Estimated by a model fitted to DFT

Fd-3m HfMo2(111) on C2/m MnPS3(001) / ML-r²SCAN+rVV10 (remark: this method failed a lab check: work of separation) / work of separation W_sep 2.8 J/m2
β-YSF (10-10) on top of cubic SrTiO3 (110) / ML-r²SCAN+rVV10 / work of separation W_sep 1.1 J/m2
P63/mmc Hf2S(10-12) on I4/mmm MoSi2(001) / ML-r²SCAN+rVV10 / work of separation W_sep 3.7 J/m2
Fm-3m NaI(100) on Fm-3m CaF2(111) / ML-r²SCAN+rVV10 / work of separation W_sep 0.2 J/m2
cubic LaSn3 (111) on top of hexagonal ZnO (0001)A / ML-r²SCAN+rVV10 (remark: this method failed a lab check: work of separation) / work of separation W_sep 2.5 J/m2
P21/c MoO2(10-1) on Ibam SiS2(100) / ML-r²SCAN+rVV10 (remark: this method failed a lab check: work of separation) / work of separation W_sep 0.2 J/m2
bcc W (110) on top of hexagonal YCu5 (10-10) / ML-r²SCAN+rVV10 / work of separation W_sep 3.5 J/m2
orthorhombic VB (111) on top of orthorhombic YSi (001) / ML-r²SCAN+rVV10 / work of separation W_sep 2.6 J/m2
orthorhombic SrSi6N8 (100) on top of cubic RbCl (100) / ML-r²SCAN+rVV10 / work of separation W_sep 0.9 J/m2
fcc Cu (100) on top of bcc Mo (110) / ML-r²SCAN+rVV10 / work of separation W_sep 4.3 J/m2
cubic AuZn (111) on top of orthorhombic Bi2SiO5 (100) / ML-r²SCAN+rVV10 (remark: this method failed a lab check: work of separation) / work of separation W_sep 1.3 J/m2
C40 TaGe2 (10-11) on top of hexagonal Co (10-10) / ML-r²SCAN+rVV10 / work of separation W_sep 3.5 J/m2